Estimates, from a fitted model

# ML-estimated atomic volume [Å³ per atom]
Dy₅Sb₃: 27.2
CaK4W3O12 (space group Im-3m): 16.19
DyAsSe₄: 25.9
IrH₄C₄O₆: 12.01
InH₆SeBr₃O₂: 17.33
GeMn₂Ni₅O₁₀ (space group Pnma): 9.94
MnZnLuYbO₆: 10.98
BiS₄Cl₄O₅: 21.7